{"formula": "N3 Sn12 Ti15 V5 Zn1", "sg": "P4mm", "case": "(1 0 3)-oriented surface", "xc": "ML-GGA-PBEsol", "work function [eV]": 4.15}
{"formula": "amorphous Al59Ge41 oxynitride with 42% N", "xc": "ML-r2SCAN with HSE06's shift", "remark": "a learned potential made the glass; this method failed a lab check", "predicted Tauc gap [eV]": 3.90}